Estimated by a model fitted to DFT

compound	space group	system	functional	remark	result
zinc-blende CdTe	F-43m	Cd on Te's site next to F on Te's site	ML-estimated HSE06	shallow levels aren't counted	(+/-) transition level below the conduction band 0.09 eV
GaP	-	F–F complex (F_P–F_P)	ML-estimated HSE06	shallow levels aren't counted	(2+/0) transition level below the conduction band 1.14 eV
HfO2	Pca21	Be on Hf's site next to interstitial Cu	estimated HSE06	shallow levels aren't counted	(3+/2+) triple donor level below the conduction band 5.52 eV
Si	-	vanadium interstitial next to B on a lattice site	ML-HSE06	shallow levels aren't counted	(+/0) donor level below the conduction band 0.31 eV